- triclinic Sc₆RuBr₁₀ (P1̄, No. 2): ML-r2SCAN+rVV10 m_e* 13 m0
- cubic potassium nickel trifluoride (110) grown on cubic gallium arsenide (100), fit 2: ML-r2SCAN+rVV10 with HSE06 band edges VBO (film relative to the substrate) -4.1 eV
- orthorhombic ScInTe₃ (Cmc2₁, No. 36): ML-r2SCAN ion-clamped dielectric constant 10
- monoclinic Sr₆Ca₄Bi₂Te₃O₂₃ (P2₁, No. 4), Ca_Te center, Δμ at the growth limit of lowest defect ΔH_f: ML-r2SCAN with HSE06 band edges (remark: further charges may be stable) formation energy ΔE_f with the Fermi level at the center of the bandgap 3.6 eV
- trigonal platinum disulfide (0001)/rhombohedral copper indium oxide (112̄0) stack: ML-r2SCAN+rVV10 (remark: this method failed a lab check) work per unit area to separate the interface into two free surfaces 0.6 J/m^2
- NiV2O6 (P-31m), at 300 K: ML-r2SCAN+U isotopically pure lattice thermal conductivity 6 W/m-K
- FrRaAu2O4 (Cm): ML-PBE0 (remark: without LO-TO splitting) highest phonon wavenumber at q = 0 (without LO–TO splitting) 658 cm⁻¹
- Li2TbYTe4 (P2/m): ML-r2SCAN and r2SCAN+rVV10 total (electronic + ionic) dielectric constant 20